Values estimated by a neural network for real and hypothetical materials (not first-principles results).

[ML-r²SCAN+rVV10] Sn-Si metallic glass (24 at.% Si, balance Sn) (remark: a learned potential made the glass): tensile modulus = 54 GPa
[ML-r²SCAN+rVV10] amorphous silicon calcium lithium oxide (Ca/(Si+Ca+Li) = 0.37, Li/(Si+Ca+Li) = 0.07) (remark: a learned potential made the glass): tensile modulus = 70 GPa
[ML-r²SCAN+rVV10] amorphous silicon aluminum strontium oxide (Al/(Si+Al+Sr) = 0.22, Sr/(Si+Al+Sr) = 0.03) (remark: a learned potential made the glass): tensile modulus = 72 GPa
[ML-r²SCAN+rVV10] amorphous As22Sb9Ge2Se67 (remark: a learned potential made the glass): tensile modulus = 15 GPa